Compound; Space group; Case; Theory; Result
Ba2PdAg3In4; P-4m2; -; ML-r2SCAN; interband ε2 (1 eV) 34.3
MoAg2Cu; P4/mmm; -; ML-r2SCAN; mean interband ε2 from 800 to 2500 nm 38.4
ordered SrRh2Ge1.5Sn0.5; P-4m2; -; ML-r2SCAN; elastic constant (C33) 155 GPa
K2NiS2; Immm; -; ML-r2SCAN; density 2.88 g/cm³
Er3Zn2Ge4; C2/m; -; ML-r2SCAN; volume 19.7 Å³ per atom
KGa(SeO3)2; Pnma; -; ML-r2SCAN; electron mass (along c) 1.02 m_e
Ti3CoOs; I4mm; -; ML-r2SCAN; interband ε2 (1.5 eV) 25.2
Ca2FeScO5; Ima2; -; ML-r2SCAN+U shifted to the HSE06 gap; refractive index at long wavelengths 1.95
Mg14CrCoO16; Pmmm; -; ML-r2SCAN+U; elastic constant (C44) 146.1 GPa
Cu3AuBr4; P-43m; -; ML-r2SCAN+rVV10; Young's modulus 23.7 GPa
Te2MgSi2O7; C2/c; temperature: 300 K; ML-r2SCAN; frequency below which heat is carried (90%) 192 cm-1
ordered K0.5Rb0.5SrP; P4mm; -; ML-r2SCAN+rVV10; hole mass (along c) 2.02 m_e